# Estimates from a network trained on simulations for possibly hypothetical materials (not calculations)

We ran ML-r2SCAN+rVV10 on hexagonal Ba2AgBiTe (barium silver bismuth telluride) (P6_3/mmc, hexagonal) (remark: without LO-TO splitting) and found that its top optical phonon is 143 cm-1. We ran ML-DFT (r2SCAN) on Mg3CaNb2O9 (P-3m1) (remark: without LO-TO splitting) and found that its top optical phonon is 832 cm-1.